NiSe in P63/mmc; ML-r2SCAN meta-GGA (remark: without LO-TO splitting); highest phonon wavenumber at q = 0 (without LO–TO splitting): 224 cm⁻¹
Ba2Pd(OH)6 in P21/c; ML-r2SCAN+U (remark: without LO-TO splitting); highest phonon wavenumber at q = 0 (without LO–TO splitting): 3775 cm⁻¹
Bi4 Cl1 Co2 I1 O12 in C2/c; ML-r2SCAN+U (remark: without LO-TO splitting); highest phonon wavenumber at q = 0 (without LO–TO splitting): 777 cm⁻¹
SrZrSe3 (strontium zirconium selenide) in Pnma; ML-r2SCAN+rVV10 (remark: without LO-TO splitting); highest phonon wavenumber at q = 0 (without LO–TO splitting): 261 cm⁻¹
Al1 In1 O6 W1 in P42nm; ML-r2SCAN meta-GGA (remark: without LO-TO splitting); highest phonon wavenumber at q = 0 (without LO–TO splitting): 869 cm⁻¹
NiGa3 in Pnma; ML-r2SCAN meta-GGA (remark: without LO-TO splitting); highest phonon wavenumber at q = 0 (without LO–TO splitting): 269 cm⁻¹
Bi1 Cu3 Fe4 O12 in Im-3; ML-r2SCAN+U (remark: without LO-TO splitting); highest phonon wavenumber at q = 0 (without LO–TO splitting): 611 cm⁻¹
Ca1 Ge3 Pt1 in I4mm; ML-r2SCAN meta-GGA (remark: without LO-TO splitting); highest phonon wavenumber at q = 0 (without LO–TO splitting): 241 cm⁻¹